{"formula": "amorphous Si22As36Te42", "xc": "ML-r²SCAN+rVV10", "remark": "a learned potential made the glass", "energy of formation from the elements [eV/atom]": 0.06}
{"formula": "tetragonal TbMg₂N₂", "sg": "P4/mmm, tetragonal", "case": "(211)-oriented surface", "xc": "ML-r²SCAN", "electron work function [eV]": 2.83}
{"formula": "amorphous Lu₀.₄Hf₀.₃₂Al₀.₂₈Ox", "xc": "ML-r²SCAN+rVV10", "remark": "a learned potential made the glass", "energy of formation from the elements [eV/atom]": -3.62}
{"formula": "trigonal Ba₇CdTa₃₂O₈₈", "sg": "P312, trigonal", "xc": "ML-r²SCAN", "ΔE_f [eV/atom]": -3.17}
{"formula": "monoclinic LiVH₄P₄O₁₄", "sg": "P2₁/c, monoclinic", "xc": "ML-r²SCAN+U", "hole effective mass [mₑ]": 18.0}
{"formula": "amorphous Si51Fe35La11Y3 oxide", "xc": "ML-r²SCAN+rVV10", "remark": "a learned potential made the glass", "energy of formation from the elements [eV/atom]": -2.86}
{"formula": "orthorhombic Rb₂VBr₃F", "sg": "Immm, orthorhombic", "xc": "ML-r²SCAN+U+rVV10", "CBM effective mass [mₑ]": 1.16}
{"formula": "orthorhombic Ca₃Fe₂Ni₄", "sg": "Pmma, orthorhombic", "xc": "ML-PBEsol", "resistivity ρ at 300 K [uOhm cm]": 28.0}